Calculated results with some random noise added

approximate HSE06 hybrid DFT run on diamond-cubic Ge (space group Fd-3m), interstitial F next to interstitial O finished: (+/-) level relative to the valence band maximum = 0.03 eV